Machine-learning estimates, not calculations

hexagonal K₃P(10-10)/orthorhombic AlGaN₂(100) [wurtzite (11-20)]
functional: ML-r²SCAN+rVV10
separation work: 0.7 J/m²

hexagonal Nb₃Se₄(10-10)/fluorite ThO₂(110)
functional: ML-r²SCAN+rVV10
remark: this method failed a lab check: work of separation
separation work: 1.1 J/m²

trigonal Ni₂In₃(0001)/cubic AgCl(100)
functional: ML-r²SCAN+rVV10
remark: this method failed a lab check: work of separation
separation work: 1.2 J/m²

Fm-3m NiSi2(110) on Im-3m Mo(110)
functional: ML-r²SCAN+rVV10
separation work: 4.4 J/m²

L12 Ni₃Si(110)/L12 CuAu₃(111)
functional: ML-r²SCAN+rVV10
separation work: 3.4 J/m²

spinel MgSc₂S₄(100)/tetragonal WO₃(001)
functional: ML-r²SCAN+rVV10
separation work: 1.1 J/m²

fcc Ac(111)/rhombohedral RbDyS₂(0001)
functional: ML-r²SCAN+rVV10
remark: this method failed a lab check: work of separation
separation work: 0.2 J/m²

trigonal Ti₂O(0001)/cubic TiCoSb(110)
functional: ML-r²SCAN+rVV10
remark: this method failed a lab check: work of separation
separation work: 3.8 J/m²